A fitted model's guesses (not calculations)

Fe1 Mo1 O10 Se4 in P-1, #2 by ML-DFT-HSE06 → estimated VBM–CBM gap 1.5 eV
Ag1 Al1 Ba2 O4 in I-4, #82 by ML-DFT-HSE06 → estimated VBM–CBM gap 3.6 eV
La2 O4 S1 Si1 in Pbcm, #57 by ML-DD-r²SCANH with spin-orbit coupling → estimated VBM–CBM gap 4.9 eV
Hf4 Ir4 Pt3 Sb7 Sc3 in R3m, #160 by ML-DFT-HSE06 → estimated VBM–CBM gap 1.3 eV
B1 Ga1 Li1 Na1 O4 in P21, #4 by an ML model of an optimally tuned hybrid with spin-orbit coupling → estimated VBM–CBM gap 7.7 eV
O1 S3 Sn1 Sr3 in Pmn21, #31 by ML-DFT-HSE06 → estimated VBM–CBM gap 1.6 eV
C1 Zn2 in P-31m, #162 by ML-DFT-HSE06 → estimated VBM–CBM gap 0.0 eV
B2 Mg3 N4 in P42/nnm, #134 by ML-DFT-HSE06 → estimated VBM–CBM gap 3.0 eV
Ca1 Se3 Sn2 in P-3m1, #164 by ML-DFT-HSE06 → estimated VBM–CBM gap 0.6 eV
Ge12 Mo1 Ti3 W2 in P6/mmm, #191 by ML-DFT-HSE06 → estimated VBM–CBM gap 0.0 eV
Cr1 F9 Fe1 Sr2 in P4/mbm, #127 by ML-DFT-HSE06 → estimated VBM–CBM gap 3.8 eV
YEr2AgS5 in P-3m1 by ML-DFT-HSE06 (remark: 4f levels left out) → estimated VBM–CBM gap 2.6 eV
Mg1 O11 P4 in Cmce, #64 by ML-DFT-HSE06 → estimated VBM–CBM gap 7.4 eV
Br10 Cs1 Na3 Sb2 in Pmn21, #31 by ML-DFT-HSE06 → estimated VBM–CBM gap 3.2 eV
Al1 Be1 Li1 O4 Zn1 in I-4, #82 by ML-DFT-HSE06 → estimated VBM–CBM gap 5.6 eV
SbP2O6F in C2/c by ML-DFT-HSE06 → estimated VBM–CBM gap 5.6 eV
Ce1 Cs2 Se3 in C2/m, #12 by ML-DFT-HSE06 → estimated VBM–CBM gap 1.9 eV
Br8 Hg2 Ru1 in P-1, #2 by ML-DFT-HSE06 → estimated VBM–CBM gap 1.4 eV
C14H14Cl2FeN2O in P21 by ML-DFT-HSE06 → estimated VBM–CBM gap 3.5 eV
Bi1 Hf2 K1 O6 in Pmn21, #31 by ML-GW (G₀W₀@r²SCAN) → estimated VBM–CBM gap 4.9 eV
MgSiSb2 in P1 by ML-GW (G₀W₀@r²SCAN) → estimated VBM–CBM gap 1.5 eV
Ag1 Na2 O4 Si1 in I-42m, #121 by ML-DFT-HSE06 → estimated VBM–CBM gap 1.5 eV
O6 Sc1 V2 in Cm, #8 by ML-GW (G₀W₀@HSE06) → estimated VBM–CBM gap 2.3 eV
Cl8 Pb2 Pu1 Rb1 in P1, #1 by ML-DFT-HSE06 → estimated VBM–CBM gap 3.4 eV
Cl12 Pb3 Rb4 Sr1 in Pn-3, #201 by ML-DFT-HSE06 → estimated VBM–CBM gap 4.0 eV
Cs4 Se2 Si3 Sn3 in C2/m, #12 by ML-DFT-HSE06 → estimated VBM–CBM gap 2.0 eV
Na2HfTe3 in C2/m by ML-DD-r²SCANH with spin-orbit coupling → estimated VBM–CBM gap 1.6 eV
Ag2 Sn2 Sr1 Te4 in R-3m, #166 by ML-DFT-HSE06 → estimated VBM–CBM gap 1.1 eV
Ba4 Mg1 O5 in R3m, #160 by ML-DFT-HSE06 → estimated VBM–CBM gap 3.5 eV
C9H14N3O10S3Sm in P-1, #2 by ML-DD-r²SCANH with spin-orbit coupling (remark: 4f levels left out) → estimated VBM–CBM gap 6.2 eV
Mn3 Sn1 Zn13 in Pbam, #55 by ML-DFT-HSE06 → estimated VBM–CBM gap 0.0 eV
Ag6 Ca1 Cd1 F18 Mn2 in P21, #4 by ML-DFT-HSE06 → estimated VBM–CBM gap 1.8 eV